Surrogate-model predictions

{"formula": "rhombohedral LaAlO3", "sg": "R-3c", "case": "Ge on Al's site next to Sc on La's site", "xc": "estimated HSE06", "fixed-charge binding energy (q = -1) [eV]": 0.11}
{"formula": "CuAu-I ordered InGaAs2", "sg": "P-4m2", "case": "complex of one Li atom in place of a host Ga atom and the Lu-on-Ga substitution at nearest-neighbour separation, an ordered alloy", "xc": "ML-estimated HSE06", "charge-conserving binding energy for Li_Ga(-1) + Lu_Ga(0) → Li_Ga–Lu_Ga(-1) [eV]": 0.13}
{"formula": "germanium", "case": "zinc on the germanium site paired with an extra, interstitial beryllium atom", "xc": "ML-estimated HSE06", "binding energy evaluated at mid-gap [eV]": 1.58}
{"formula": "bixbyite In2O3", "case": "Si substituting for O immediately neighbouring Cd occupying one In site", "xc": "estimated HSE06", "binding energy for all-neutral constituents [eV]": 2.67}
{"formula": "InGaZnO4", "sg": "P2/m", "case": "Fe_Ga-La_Zn pair, an ordered alloy", "xc": "surrogate HSE06", "binding energy evaluated at mid-gap [eV]": 0.12}
{"formula": "diamond cubic Si", "sg": "Fd-3m", "case": "Be on the Si sublattice as a nearest neighbour of the Sn-on-Si substitution", "xc": "ML-HSE06", "binding energy (positive if they attract) (Be_Si(-2) + Sn_Si(0) → Be_Si–Sn_Si(-2)) [eV]": 0.07}
{"formula": "beta-Ga2O3", "case": "complex of substitutional arsenic on the gallium sublattice and tungsten replacing a gallium atom", "xc": "ML-HSE06", "binding energy for all-neutral constituents [eV]": 0.1}
{"formula": "alpha-quartz SiO2", "sg": "P3221", "case": "F-on-O substitution as a nearest neighbour of Be at an interstitial site", "xc": "ML-HSE06", "charge-conserving binding energy for F_O(-1) + Be_i(0) → F_O–Be_i(-1) [eV]": 0.7}
{"formula": "hexagonal La2O3", "sg": "P-3m1", "case": "Ca_La-H_i pair", "xc": "surrogate HSE06", "defect-pair binding energy for Ca_La(0) + H_i(+1) → Ca_La–H_i(+1) [eV]": 0.38}
{"formula": "2H-WSe2", "sg": "P63/mmc", "case": "In at a W site next to P at a Se site", "xc": "estimated HSE06", "fixed-charge binding energy (q = -1) [eV]": 0.25}
{"formula": "wurtzite BeO", "case": "substitutional Sc on the Be site next to As occupying one Be site", "xc": "ML-predicted HSE06", "binding energy (positive if they attract) (As_Be(-1) + Sc_Be(+1) → As_Be–Sc_Be(0)) [eV]": 1.34}
{"formula": "C", "sg": "Fd-3m", "case": "F at a site normally held by C as a nearest neighbour of one P atom in place of a host C atom", "xc": "estimated HSE06", "energy gain upon F_C(+1) + P_C(+1) → F_C–P_C(+2) [eV]": 0.18}
{"formula": "monoclinic HfO2", "case": "one Ni atom in place of a host Hf atom and Sn occupying one Hf site side by side", "xc": "surrogate HSE06", "binding energy (positive if they attract) (Ni_Hf(-2) + Sn_Hf(-2) → Ni_Hf–Sn_Hf(-4)) [eV]": -0.36}
{"formula": "cubic Sc2O3", "case": "Nb_Sc-Na_i complex", "xc": "ML-HSE06", "binding energy, neutral complex from neutral partners [eV]": 0.69}
{"formula": "α-Al2O3", "sg": "R-3c", "case": "1NN complex of Sn at a site normally held by Al with an interstitial Co atom", "xc": "estimated HSE06", "neutral binding energy [eV]": 2.21}
{"formula": "wurtzite GaN", "case": "C on N's site next to F on N's site", "xc": "ML-predicted HSE06", "binding energy evaluated at the conduction band's bottom [eV]": 0.42}
{"formula": "β-Si3N4", "case": "nearest-neighbor pair of an oxygen interstitial and a S_N substitution", "xc": "ML-estimated HSE06", "binding energy (positive if they attract) (between neutral defects) [eV]": 3.61}
{"formula": "zinc-blende BAs", "case": "first-neighbour pair formed by substitutional O on the As site and Ta at a site normally held by B", "xc": "estimated HSE06", "binding energy associated with O_As(0) + Ta_B(+1) → O_As–Ta_B(+1) [eV]": 2.07}
{"formula": "SiGe, ordered as zinc blende (the real alloy is random)", "case": "C in place of one Si atom next to an extra, interstitial Ge atom", "xc": "surrogate HSE06", "binding energy (positive if they attract) (C_Si(0) + Ge_i(+2) → C_Si–Ge_i(+2)) [eV]": 0.9}
{"formula": "tetragonal SrTiO3", "case": "Ni on Ti's site next to interstitial Co", "xc": "surrogate HSE06", "E_B (neutral) [eV]": 4.02}
{"formula": "cubic ZnS", "case": "nearest-neighbour pair of the Si-on-Zn substitution and interstitial Be", "xc": "surrogate HSE06", "binding energy of the neutral pair [eV]": 0.83}
{"formula": "zinc-blende ZnTe", "case": "Li replacing a Zn atom paired with a Li_i interstitial", "xc": "surrogate HSE06", "charge-neutral pair binding energy [eV]": 2.78}
{"formula": "sinoite (Si2N2O)", "case": "P substituting for Si next to W on the Si site", "xc": "ML-estimated HSE06", "binding energy of the complex formed via P_Si(-1) + W_Si(0) → P_Si–W_Si(-1) [eV]": 0.88}
{"formula": "wurtzite AlN", "case": "As on N's site next to a vacancy of Al", "xc": "estimated HSE06", "fixed-charge binding energy (q = 0) [eV]": 4.35}
{"formula": "wurtzite ZnO", "case": "complex of one Cd atom in place of a host Zn atom and As occupying one Zn site at nearest-neighbour separation", "xc": "ML-predicted HSE06", "binding energy (positive if they attract) (between neutral defects) [eV]": 0.21}
{"formula": "zinc-blende GaP", "case": "1NN complex of interstitial Cu with Ca on the Ga sublattice", "xc": "estimated HSE06", "binding energy (positive if they attract) (Ca_Ga(-1) + Cu_i(+1) → Ca_Ga–Cu_i(0)) [eV]": 0.64}
{"formula": "monoclinic ZrO2", "case": "interstitial C and one W atom in place of a host Zr atom side by side", "xc": "ML-HSE06", "pair binding energy at total charge +5 [eV]": -0.38}
{"formula": "zircon (ZrSiO4)", "case": "B on Si's site next to B on Si's site", "xc": "ML-HSE06", "binding energy for all-neutral constituents [eV]": 1.31}
{"formula": "BN", "sg": "F-43m", "case": "V_N defect directly beside Ge occupying one B site", "xc": "estimated HSE06", "energy lowering upon pairing, Ge_B(+1) + v_N(-1) → Ge_B–v_N(0) [eV]": 5.07}
{"formula": "3C-SiC", "case": "first-neighbour pair formed by O occupying one C site and Cl at a site normally held by Si", "xc": "surrogate HSE06", "charge-conserving binding energy for Cl_Si(+1) + O_C(+2) → Cl_Si–O_C(+3) [eV]": 0.63}
{"formula": "alpha-quartz GeO2", "sg": "P3121", "case": "substitutional Li on the Ge site directly beside Hf occupying one Ge site", "xc": "surrogate HSE06", "binding energy for E_F pinned at the host's own trapped hole's level [eV]": 0.97}
{"formula": "zinc-blende GaAs", "case": "O atom occupying an As site next to Se substituting for As", "xc": "estimated HSE06", "binding energy (positive if they attract) (O_As(+1) + Se_As(+1) → O_As–Se_As(+2)) [eV]": -0.15}